Learned estimates of DFT results for materials that may not exist (not simulated directly).

monoclinic SrCuCr2O8 in C2/c by ML-r2SCAN+U -> average linear thermal expansivity at T = 300 K 10.8 ×10⁻⁶ K⁻¹
cubic HfP2O6 in Pa-3 by ML-r2SCAN, quasi-harmonic to first order -> average linear CTE at 300 K (r2SCAN) 1.3 ×10⁻⁶ K⁻¹
monoclinic Zr3Se4 in C2/m by ML-r2SCAN, quasi-harmonic to first order -> average linear CTE at 300 K (r2SCAN) 11.3 ×10⁻⁶ K⁻¹
L21 Fe2VSi by ML-r2SCAN, quasi-harmonic to first order -> average linear CTE at 300 K (r2SCAN) 8.4 ×10⁻⁶ K⁻¹
orthorhombic CrAl2Ge in Cmcm by ML-r2SCAN, quasi-harmonic to first order -> average linear CTE at 300 K (r2SCAN) 16.7 ×10⁻⁶ K⁻¹
orthorhombic MnAu8In2 in Pca21 by ML-r2SCAN, quasi-harmonic to first order -> average linear CTE at 300 K (r2SCAN) 18.5 ×10⁻⁶ K⁻¹
cubic BaFeGeH6 in Fm-3m by ML-r2SCAN, quasi-harmonic to first order -> average linear CTE at 300 K (r2SCAN) 20.0 ×10⁻⁶ K⁻¹
hexagonal Sc10Ge3Sb3 in P-62m by ML-r2SCAN, quasi-harmonic to first order -> average linear CTE at 300 K (r2SCAN) 11.6 ×10⁻⁶ K⁻¹
W2Te3 in R-3 by ML-r2SCAN, quasi-harmonic to first order -> average linear CTE at 300 K (r2SCAN) 9.5 ×10⁻⁶ K⁻¹
orthorhombic CrAmS3 in Pnma by ML-r2SCAN+rVV10 -> average linear thermal expansivity at T = 300 K 10.7 ×10⁻⁶ K⁻¹
tetragonal CdGeP2 in I-42d by ML-r2SCAN, quasi-harmonic to first order -> average linear CTE at 300 K (r2SCAN) 5.9 ×10⁻⁶ K⁻¹
monoclinic UO3 in P21/c by ML-DFT-r2SCAN -> average linear thermal expansivity at T = 300 K 6.1 ×10⁻⁶ K⁻¹